Machine-learning estimates, not calculations

Mg₂GeO₄(110) on Ba₂BiSbO₆(112̄0) was studied in ML-predicted r2SCAN+rVV10, where its work of separation per unit area equals 1.6 J/m^2.